NpI3 in Pmmn, (011) surface; ML-r2SCAN+rVV10; ionization potential: 5.89 eV
glassy Te₆₃Si₁₉As₁₈; ML-r2SCAN+rVV10 (remark: a learned potential made the glass); E: 17.7 GPa
a-Sr₀.₈Zr₀.₂O₁.₂ on top of Si₃Ge; ML-r2SCAN with hybrid band edges (remark: a learned potential made the glass; this method failed a lab check); electron injection barrier: 1.35 eV
film of TaIr₃ on BAs(001); ML-r²SCAN; interfacial energy per unit area (γ_int): 1.65 J/m^2
Ba₃Sb (100) surface in Pnma; ML-r2SCAN+rVV10; surface energy σ: 0.44 J/m^2
Ti₃Sb₂Co in Immm; ML-GGA-PBEsol; shear modulus μ: 47.2 GPa
MgCa₄Se₅ in R3̄m; ML-r²SCAN; predicted bandgap energy: 2.55 eV
Ta₁₁Se₂N₉ in R3m; ML-r²SCAN; shear modulus μ: 162 GPa
Ta(110) on CdF2(111) (fluorite structure); ML-r2SCAN+rVV10 with HSE06 band edges; Schottky barrier Φn: 0.19 eV
Tl₃Fe₂Cl₉ in P3̄m1; ML-r2SCAN+U; hole effective mass mh*: 1.87 m_e
NbS₅ (010) surface in Cmcm; ML-RPBE; adsorption energy of atomic hydrogen at the GGA-RPBE level: 0.92 eV
CoMgS₂ in Fm3̄m; ML-HSE; predicted bandgap energy: 2.26 eV
ScZrRu₂ in Fm3̄m, paired Sc-on-Ru and Ru-on-Sc antisites, charge: 0; ML-r²SCAN; energy required to interchange two atoms on nearby lattice sites: 2.83 eV
Ca₄As₂O(101) grown on SrP(101̄0), lattice match 2; ML-r2SCAN+rVV10 with HSE06 band edges; valence band offset ΔEv (positive if lower in SrP): -0.30 eV
NbPdAu (101) surface in Pnma; ML-RPBE; adsorption energy of atomic chlorine at the GGA-RPBE level: -1.56 eV
CaAlCrO₄ (100) surface in P1̄; ML-r²SCAN; surface energy σ: 1.15 J/m^2
LaZn on AlSb(001); ML-r²SCAN; interfacial energy per unit area (γ_int): -1.11 J/m^2
SrHI2 in C2/m, carriers: electrons; ML-HSE06 with spin-orbit coupling where it matters, over all directions; electron band mass: 0.72 m_e
ReCuFeSi₆ (113) surface in Amm2; ML-r²SCAN; surface energy σ: 1.63 J/m^2
Mn₂PtSb₆ in C2/m; ML-r²SCAN; heat of formation: -0.18 eV per atom
Li-doped Cu at 650 K; ML-r²SCAN; GB segregation free energy: -0.24 eV
AgAlSe₂ in I4̄2d, Br_Se defect, optimal growth conditions for forming the defect; ML-r2SCAN with HSE06 band edges (remark: further charges may be stable); formation energy with the Fermi level at midgap: 0.88 eV
Al₃Pt₂Au in P4/mmm; ML-r²SCAN; shear modulus μ: 49.0 GPa
VLa in Pm3̄m; ML-r²SCAN; compression modulus: 46.4 GPa
Si₀.₀₉₃₇₅Ge₀.₉₀₆₂₅–In₀.₁₂₅Al₀.₀₆₂₅Ga₀.₈₁₂₅As₀.₄₃₇₅P₀.₅₆₂₅ heterointerface grown on Ge(110); ML-HSE06+SOC (remark: this method failed a lab check); conduction band offset ΔEc (positive if lower in Si₀.₀₉₃₇₅Ge₀.₉₀₆₂₅): 0.21 eV
Co₂MnGe(111)/LuVO₄(100) interface; ML-r2SCAN+rVV10 (remark: this method failed a lab check); work of separation: 1.51 J/m^2
Zr₆GaSb₄Se in Imm2; ML-r²SCAN; αV/3 at room temperature: 9.3 ×10⁻⁶ K⁻¹
La₀.₅Bi₀.₅AlO₃–SrTiO₃ heterointerface grown on NdScO₃(001); an ML model of a dielectric-dependent hybrid+SOC (remark: this method failed a lab check); conduction band offset ΔEc (positive if lower in La₀.₅Bi₀.₅AlO₃): -0.67 eV
ZnIn₂GeN₄ in I4̄2m, C_N defect; ML-r2SCAN with HSE06 band edges (remark: further charges may be stable); charge-state transition level (0/-) referenced to the VBM: 1.17 eV
glassy Ge₄₅Nb₃₂Se₂₃; ML-r2SCAN+rVV10 (remark: a learned potential made the glass); E: 81 GPa
Ni₄Ga₃ in Pnma; ML-r²SCAN (remark: without LO-TO splitting); highest optical phonon frequency at Γ: 295 cm⁻¹
Li₂CdSnSe₄ in Pmn2₁; ML-r2SCAN+rVV10, averaged at 300 K; average effective mass of holes: 1.12 m_e